Surrogate-model predictions

Fm-3m Cs2PbCl6(100) on Fd-3m La2Sn2O7(100) by ML-r2SCAN+rVV10 => work of separation 0.61 J/m²